Machine-learning estimates, not calculations

According to ML-r2SCAN+rVV10, CrB(010) with a ScPt3(111) overlayer has a work of separation per unit area of 4.2 J/m².
According to ML-r2SCAN+rVV10, Li(100) with an YIr2(110) overlayer has a work of separation per unit area of 2.7 J/m².
At the ML-r2SCAN+rVV10 level, TaC(100) with a TiAl3(001) overlayer shows a work of separation per unit area of 2.7 J/m².
At the ML-r2SCAN+rVV10 level, Pnma Ru2Si(001) on Pm-3m ThTe(110) shows a work of separation per unit area of 3.5 J/m².
At the ML-r2SCAN+rVV10 level, the Pd(111)/Ta2O5(110) interface (remark: this method failed a lab check: a work of adhesion's change between two substrates) shows an interface separation energy of 1.3 J/m².
At the ML-r2SCAN+rVV10 level, Nb5N6(10-10) with a ZrGe2(010) overlayer shows a work of separation per unit area of 4 J/m².
According to ML-r2SCAN+rVV10, Al5C3N(0001) with a hexagonal GaN(11-20) overlayer has a work of separation per unit area of 1.3 J/m².
At the ML-r2SCAN+rVV10 level, the Ba(110)/LiCl(110) interface (remark: this method failed a lab check: a work of adhesion's change between two substrates) shows an interface separation energy of 0.5 J/m².
At the ML-r2SCAN+rVV10 level, Y5Ge3(10-10) with an YZn(111) overlayer shows a work of separation per unit area of 2.3 J/m².
At the ML-r2SCAN+rVV10 level, P6/mmm SrAg5(0001) on P-3m1 Ge2Sb2Te5(0001) (remark: this method failed a lab check: work of separation) shows a work of separation per unit area of 1 J/m².
According to ML-r2SCAN+rVV10, BaTe2(101) with a PtSi(011) overlayer (remark: this method failed a lab check: work of separation) has a work of separation per unit area of 1.3 J/m².
According to ML-r2SCAN+rVV10, KMgH3(110) with a MoO3(100) overlayer has a work of separation per unit area of 0.6 J/m².
At the ML-r2SCAN+rVV10 level, BaZrO3(100) with a Sn(110) overlayer (remark: this method failed a lab check: work of separation) shows a work of separation per unit area of 0.6 J/m².
At the ML-r2SCAN+rVV10 level, MnGa(001) with a ZrSi2(021) overlayer shows a work of separation per unit area of 3.2 J/m².
According to ML-r2SCAN+rVV10, Ge2Sb2Te5(0001) with a NbGe2(0001) overlayer (remark: this method failed a lab check: work of separation) has a work of separation per unit area of 1.1 J/m².
At the ML-r2SCAN+rVV10 level, P21/m TaSe3(10-1) on Pnma LaYO3(110) (remark: this method failed a lab check: work of separation) shows a work of separation per unit area of 0.4 J/m².
At the ML-r2SCAN+rVV10 level, Im-3m Fe(110) on Fm-3m ZrN(100) shows a work of separation per unit area of 2.7 J/m².
According to ML-r2SCAN+rVV10, Fd-3m Ge(100) on Fm-3m Rb2S(111) has a work of separation per unit area of 0.5 J/m².
According to ML-r2SCAN+rVV10, LaAsTe(001) with a WN(10-10) overlayer (remark: this method failed a lab check: work of separation) has a work of separation per unit area of 1 J/m².
At the ML-r2SCAN+rVV10 level, La(111) on BaO-ended BaSnO3(001) (cubic perovskite structure) (remark: this method failed a lab check: a work of adhesion's change between two substrates) shows an interface separation energy of 1.2 J/m².
According to ML-r2SCAN+rVV10, ZrSiSe(001) with a β-Co(100) overlayer has a work of separation per unit area of 1.8 J/m².
According to ML-r2SCAN+rVV10, KMgH3(110) with a HfPdSn(110) overlayer has a work of separation per unit area of 1.7 J/m².
According to ML-r2SCAN+rVV10, P6/mmm NbAu2(11-20) on P-6m2 WC(11-20) has a work of separation per unit area of 4.4 J/m².
According to ML-r2SCAN+rVV10, Cd(10-11) with a Nb5Te4(110) overlayer has a work of separation per unit area of 0.9 J/m².
At the ML-r2SCAN+rVV10 level, Cd2GeAs4(100) with a Ti(10-10) overlayer (remark: this method failed a lab check: work of separation) shows a work of separation per unit area of 3.4 J/m².
According to ML-r2SCAN+rVV10, the Zn(0001)/rutile-structured TiO2(101) interface (remark: this method failed a lab check: a work of adhesion's change between two substrates) has an interface separation energy of 0.7 J/m².
At the ML-r2SCAN+rVV10 level, FeNi3(110) with a Ga(100) overlayer shows a work of separation per unit area of 3.6 J/m².
At the ML-r2SCAN+rVV10 level, TiNiSn(100) with a Fe(100) overlayer (remark: this method failed a lab check: work of separation) shows a work of separation per unit area of 3.2 J/m².
According to ML-r2SCAN+rVV10, monoclinic BiVO4(010) with a LaCu2(0001) overlayer (remark: this method failed a lab check: work of separation) has a work of separation per unit area of 2.4 J/m².
According to ML-r2SCAN+rVV10, R-3m RbHoS2(10-14) on P21/c As2Se3(010) has a work of separation per unit area of 0.3 J/m².
According to ML-r2SCAN+rVV10, CoSi2(110) with a ScB12(110) overlayer has a work of separation per unit area of 4 J/m².
At the ML-r2SCAN+rVV10 level, TiSi2(010) [Cmcm] with a NbB(111) overlayer shows a work of separation per unit area of 4.4 J/m².